Surrogate-model predictions

formula	functional	remark	result
rhombohedral Bi2Se3(0001)/tetragonal Sr4As2O(101)	ML-estimated r2SCAN+rVV10	-	interface separation energy 0.6 J/m2
hexagonal CuS(0001)/body-centered tetragonal In(101)	ML-estimated r2SCAN+rVV10	-	interface separation energy 1.1 J/m2
rhombohedral KSmS2(0001)/cubic Tl2PtCl6(100)	ML-estimated r2SCAN+rVV10	-	interface separation energy 0.6 J/m2
cubic TiW(111) [bcc (111)]/body-centered tetragonal In(101)	ML-estimated r2SCAN+rVV10	-	interface separation energy 2.9 J/m2
hexagonal Ti2AlC(0001)/B2 VTc(110)	ML-estimated r2SCAN+rVV10	-	interface separation energy 5.2 J/m2
I41md NbP(001) on F-43m InSb(110)	ML-estimated r2SCAN+rVV10	this method failed a lab check: work of separation	interface separation energy 2.4 J/m2
Al(001) on NiSi(111) (MnP structure)	ML-estimated r2SCAN+rVV10	this method has passed no lab check, and failed one on pairs that react	work of interfacial separation per unit area 2.7 J/m2
hexagonal YGa2(10-11)/tetragonal CdSiAs2(110)	ML-estimated r2SCAN+rVV10	this method failed a lab check: work of separation	interface separation energy 1.4 J/m2